Properties predicted by machine learning for possibly hypothetical materials

According to ML-r2SCAN meta-GGA, niobium vanadium thallium nitride (NbVTlN) (No. 164) has a maximum local spin magnetic moment μ<sub>spin</sub> within a sphere of 1.0 μ_B.